Output of a DFT surrogate for materials that may not exist

compound; symmetry; functional; spin-splitting parameter α of the valence band [eV Å]
AsSe2S; P1; ML-r²SCAN + SOC; 0.2034
BaCa2Pr4Lu2O12; Fd-3m; ML-r²SCAN + SOC; 0.0000
Ca2Cu16Si3S16; P-1; ML-r²SCAN + SOC; 0.0000
K4Y3LuS8; R-3m; ML-r²SCAN + SOC; 0.0000
Li2C5O5·2H2O; C2/c; ML-r²SCAN + SOC; 0.0000
CaBe3GeN4; I41/a; ML-r²SCAN + SOC; 0.0000
C15H18AgNO; P-1; ML-r²SCAN + SOC; 0.0000
RbSnClF2; R-3m; ML-r²SCAN + SOC; 0.0000
RbLi11LuSi6N13; P2; ML-r²SCAN + SOC; 0.0837
(PO2)BF4; P21/c; ML-r²SCAN + SOC; 0.0000
SrTe2F10; C2/c; ML-r²SCAN + SOC; 0.0000
La14H37C2N11; P-1; ML-r²SCAN + SOC; 0.0000
KBa4AuS4 (potassium barium gold sulfide); I4/mmm; ML-r²SCAN + SOC; 0.0000
BaCrF5 (barium chromium fluoride); R3m; ML-r²SCAN + SOC; 0.0420
ordered Cs1.5Li0.5CdCl4; P-3m1; ML-r²SCAN + SOC; 0.0000
Na5LaMo4O16 (sodium lanthanum molybdenum oxide); C2; ML-r²SCAN + SOC; 0.0647
Na5TlBr8 (sodium thallium bromide); Cmmm; ML-r²SCAN + SOC; 0.0000
Fe7GaO12 (iron gallium oxide); C2/c; ML-r²SCAN + SOC; 0.0001
CaTa2O(P4O13)(P2O7); C2/m; ML-r²SCAN + SOC; 0.0000
H27C30N3O11; P2/c; ML-r²SCAN + SOC; 0.0000
Sc2AlSnBiS7; I-4; ML-r²SCAN + SOC; 0.0982
SrLa3VO8 (strontium lanthanum vanadium oxide); Cmcm; ML-r²SCAN + SOC; 0.0000
C7Mg7N3O6; P-1; ML-r²SCAN + SOC; 0.0000
ZnP8N14; Cmcm; ML-r²SCAN + SOC; 0.0000
ordered NaBr0.625I0.375; R-3m; ML-r²SCAN + SOC; 0.0000
Mg3In2SiSe8; Cm; ML-r²SCAN + SOC; 0.1077
Tl2HfF2Cl4; C2/m; ML-r²SCAN + SOC; 0.0000
Ge18H14O4; P2221; ML-r²SCAN + SOC; 0.1089
CaSeO3; P31m; ML-r²SCAN + SOC; 0.0630
ordered Rb2Te0.8Se0.2; I4/m; ML-r²SCAN + SOC; 0.0000
C16H14Br2Ta2O2; P-1; ML-r²SCAN + SOC; 0.0000
TlNbO3; R-3; ML-r²SCAN + SOC; 0.0000